Surrogate-model predictions

I4/mmm TiAl3(101) deposited on P21/c La2SiO5(10-1)
functional: ML-predicted r²SCAN+rVV10
remark: this method failed a lab check: work of separation
ideal work of separation: 1.43 J/m2

Fm-3m Ag(100) deposited on P4/nmm LaCuOS(001)
functional: ML-predicted r²SCAN+rVV10
remark: this method failed a lab check: work of separation
ideal work of separation: 1.69 J/m2